A fitted model's guesses for real and hypothetical materials (not simulated directly)

[ML-r2SCAN meta-GGA] CsNaSeF6 (P312, trigonal): shear modulus = 7.9 GPa